Neural-network predictions.

| Formula | Symmetry | Case | Theory | Result |
|---|---|---|---|---|
| Ti2Al6NiPd | P1 | - | ML-r2SCAN | enthalpy of formation -0.50 eV/atom |
| C12H9BrN2O | P-1 | (0 1 0) surface plane, from the bulk band edges | ML-r²SCAN+rVV10 | VBM depth below vacuum 5.44 eV |